Approximate values: calculated results with some random noise added.

Using approximate r²SCAN, we find that the transition level (−3/−1) above Ev for the zinc–vacancy complex (Zn_Ga–v_Ga) in indium gallium zinc oxide (P2/m, ordered mixed crystal) (remark: the host may rearrange around Zn_Ga–v_Ga(-1)) is about 1.20 eV.
The entry for the magnesium–tin complex (Mg_Hf–Sn_Hf) in monoclinic hafnium dioxide (P2_1/c) records the approximate r²SCAN metastable transition level (−4/−3) above Ev as about 3.4 eV.
Checked the approximate r²SCAN work of separation with slabs frozen at the interface geometry for the Al3Ga/SiO2 interface (remark: a learned potential made the glass) and got about 0.81 J/m^2.
Approximate r2SCAN+rVV10 with HSE06 band edges | the Ca2Pt3O8(0001)/HfS2(0001) heterojunction | valence band discontinuity ΔEv (positive if higher in the film) | 0.7 eV
The approximate r²SCAN segregation energy relative to bulk silicon for the Si0.75Ge0.25/Si(110) heterostructure with an interfacial Ge or Si atom replaced by Sb (at a coverage of 1.19 × 10¹⁴ atoms cm⁻²) (remark: the alloy is an ordered stand-in) is about 0.0 eV.
In this work, the metastable transition level (+3/+4) below Ec for the carbon–nitrogen complex (C_Al–N_O) in α-aluminium oxide (R-3c) (remark: C_Al–N_O(+4) has rearranged away from the named sites) at the approximate HSE level is 6.7 eV.
Note that the approximate PBE0 E_bind (Si_Hf^× + Ta_Hf^• → (Si_Hf-Ta_Hf)^•, isolated defects minus complex) for Si on Hf's site next to Ta on Hf's site in HfO2 (Pca21) is about 0.02 eV.
Next is Cl migration by the interstitial mechanism in SnO (P4/nmm, tetragonal, charge +1), where approximate HSE puts the migration energy in the (0 0 1) plane at 1.3 eV.
Within the approximate PBE0 approximation, the double donor level (+1/+2) above Ev for the strontium–copper complex (Sr_Hf–Cu_i) in monoclinic hafnium dioxide takes the value about 0.40 eV.
The value we adopt for the approximate HSE E_bind (neutral pair from neutral constituents, isolated defects minus complex) of the fluorine–oxygen complex (F_O–O_i) in hafnium zirconate (Pc, ordered mixed crystal) (remark: the host may rearrange around F_O–O_i(0)) is 3.40 eV.
The segregation energy relative to bulk germanium obtained with approximate HSE for interstitial chlorine at the interface of germanium grown on (111)-oriented silicon (at a coverage of 1.95 × 10¹⁴ atoms cm⁻²) (remark: another sort of site lies lower) is 0.0 eV.
Note that the approximate HSE06 + spin-orbit coupling conduction band discontinuity ΔEc (positive if higher in the second layer) for the Sn0.09375Si0.90625–Ge0.15625Si0.84375 heterointerface grown on Si0.84375Ge0.15625(001) is -0.1 eV.
